According to ML-r²SCAN+rVV10, thallium yttrium telluride (TlYTe<sub>2</sub>) in R-3m (temperature: 300) has an isotopically pure average lattice thermal conductivity at 300 K (r2SCAN, BTE) of 1.3 W/(m·K).
According to ML-r2SCAN, Ag<sub>2</sub>MgGeS<sub>4</sub> in I-42m has an isotopically pure average lattice thermal conductivity at 300 K (r2SCAN, BTE) of 1.1 W/(m·K).
At the ML-r2SCAN level, TiTaVIr<sub>3</sub>Ge<sub>2</sub>Bi in Cm shows an isotopically pure average lattice thermal conductivity at 300 K (r2SCAN, BTE) of 13 W/(m·K).
At the ML-r2SCAN level, MgGa<sub>2</sub>SiAs<sub>4</sub> in I-42m (T/K = 300) shows an isotopically pure lattice thermal conductivity of 22 W/(m·K).
According to ML-r2SCAN, CaZnSi2N4 in I-4 (at 300 K) has an isotopically pure lattice thermal conductivity of 10 W/(m·K).
At the ML-r2SCAN level, BeZnGeO4 in Pmn21 shows an isotopically pure average lattice thermal conductivity at 300 K (r2SCAN, BTE) of 19 W/(m·K).
At the ML-r²SCAN+rVV10 level, Mg<sub>2</sub>Ba<sub>2</sub>Te<sub>3</sub>Se in C2 shows an isotopically pure average lattice thermal conductivity at 300 K (r2SCAN, BTE) of 0.9 W/(m·K).
According to ML-r²SCAN+U, Cs<sub>3</sub>Mo<sub>4</sub>Se<sub>4</sub>(PSe<sub>4</sub>)<sub>3</sub> in P1 (T/K = 300) has an isotopically pure lattice thermal conductivity of 0.5 W/(m·K).
At the ML-r²SCAN+rVV10 level, Al<sub>2</sub>SiSe in I-42d shows an isotopically pure average lattice thermal conductivity at 300 K (r2SCAN, BTE) of 20 W/(m·K).
At the ML-r²SCAN+U level, Ba<sub>2</sub>FeNbO<sub>6</sub> (barium iron niobate) in P2<sub>1</sub>/c (T/K = 300) shows an isotopically pure lattice thermal conductivity of 3 W/(m·K).
At the ML-r2SCAN level, MgZnGe<sub>2</sub>P<sub>4</sub> in I-4 shows an isotopically pure average lattice thermal conductivity at 300 K (r2SCAN, BTE) of 24 W/(m·K).
At the ML-r²SCAN+rVV10 level, K2Ti2S5 in C2/c shows an isotopically pure average lattice thermal conductivity at 300 K (r2SCAN, BTE) of 0.9 W/(m·K).